A fitted model's guesses for known or invented materials (not simulated directly).

Compound	Symmetry	System	Functional	Surface energy per unit area [J m-2]
Ba-In-Al compound Ba₂InAl	Imm2, no. 44	(101)-oriented surface	ML-r2SCAN	0.50
Zr-Ga-Bi compound Zr₅GaBi	P6₃/mmc, no. 194	(10-11)-oriented surface	ML-r2SCAN	1.58